Learned estimates of DFT results for real and hypothetical materials (not simulated directly).

crystalline Mo₃Zn/a-ZrO₂ interface, interfacial oxygen 2 nm⁻² by ML-DFT-r2SCAN (remark: a learned potential made the glass) => work of adhesion Wad for rigid separation 2.73 J/m2
In₀.₁₈₇₅Al₀.₃₁₂₅Ga₀.₅As/Al₀.₇₅Ga₀.₂₅As₀.₉₃₇₅Sb₀.₀₆₂₅ heterostructure grown on Al₀.₉₃₇₅Ga₀.₀₆₂₅As(110) by ML-HSE06+SOC (remark: this method failed a lab check) => valence-band edge of In₀.₁₈₇₅Al₀.₃₁₂₅Ga₀.₅As above that of Al₀.₇₅Ga₀.₂₅As₀.₉₃₇₅Sb₀.₀₆₂₅ 0.20 eV
iridium(001) on a Sr-terminated cubic perovskite-structured strontium molybdate(IV) (001) substrate by ML-r2SCAN+rVV10 (remark: this method failed a lab check) => work of separation 2.02 J/m2
lead gold oxide (PbAuO₂) [P1̄, #2] by ML-DFT-r2SCAN => G 17.5 GPa
monolayer MoSSe (S side down) on Al(111) by ML-r2SCAN+rVV10 with HSE06 band edges (remark: this method failed a lab check) => n-type Schottky barrier height 0.28 eV
FeCr2TeS3 [Cm] by ML-r2SCAN+U and HSE06 => ε(0) 15.8
Se₆₈Bi₁₉Te₁₃ glass by ML-r2SCAN with HSE06's shift (remark: a learned potential made the glass; this method failed a lab check) => estimated Tauc bandgap Eg 1.07 eV
HgPd intermetallic [P6₃/mmc, #194] by ML-r2SCAN+rVV10 => formation energy from the elements -0.12 eV atom⁻¹
indium(101) on a SrO-terminated cubic perovskite-structured strontium titanate (001) substrate by ML-r2SCAN+rVV10 with HSE06 band edges => n-type Schottky barrier height 0.54 eV
Rh(001) on PdSi(011) (MnP structure) by ML-r2SCAN+rVV10 (remark: this method failed a lab check) => work of separation 4.45 J/m2
bilayer of YBr₂ by ML-r2SCAN+rVV10 (remark: this method failed a lab check) => work of separation 0.195 J/m2
rubidium lithium titanium sulfide (Rb₂Li₂TiS₄) [P4₂/mcm, #132] by ML-r2SCAN+rVV10 => G 15.1 GPa
rubidium gold fluoride (RbAu₂F₇) [C2/c, #15], F vacancy by ML-DFT-HSE06 (remark: further charges may be stable) => acceptor ionization energy (0/-) 3.39 eV
dimolybdenum boride (001) deposited on c-BN(100) by ML-r2SCAN+rVV10 with HSE06 band edges (remark: this method failed a lab check) => n-type Schottky barrier height 2.76 eV
silver gold selenide (Ag₃AuSe₂) [I4₁32, #214], Sm-for-Ag substitution by ML-r2SCAN with HSE06 band edges (remark: further charges may be stable; 4f levels left out) => E(+/0) - E_VBM 0.87 eV
Sc2AlMoO6 [P41] by ML-r2SCAN+U => formation energy from the elements -3.27 eV atom⁻¹
thallium iron sulfide (Tl₂FeS₄) [R3, #146] by ML-DFT-r2SCAN => G 6.9 GPa
SrCoSn3 [I4mm], (100) surface by ML-BEEF-vdW, on RPBE's structures => E_ads of CO (BEEF-vdW) -1.84 eV
sodium thallium lutetium fluoride (NaTl₂Lu₃F₁₂) [R3̄m, #166] by ML-DFT-HSE06 => estimated energy band gap 6.38 eV
Nb₂O₅-HfO₂ glass (molar ratio 34.2:65.8) by ML-DFT-r2SCAN (remark: a learned potential made the glass) => static relative permittivity 20.3
P-6m2 MoC(11-20) on Pnma ScAlO3(001) by ML-r2SCAN+rVV10 (remark: this method failed a lab check) => work of separation 2.32 J/m2
Ba₂ZnN₂(110)/potassium peroxide (111) by ML-r2SCAN+rVV10 with HSE06 band edges => valence-band edge of Ba₂ZnN₂ above that of KO 1.15 eV
calcium molybdenum oxide (Ca₃Mo₂O₉) [R3̄c, #167] by ML-DFT-HSE06 (remark: without LO-TO splitting) => highest optical phonon frequency at Γ 910 cm^-1
ZrO₂-CaO glass (molar ratio 63:37) by ML-r2SCAN+rVV10 (remark: a learned potential made the glass) => energy of formation -3.55 eV atom⁻¹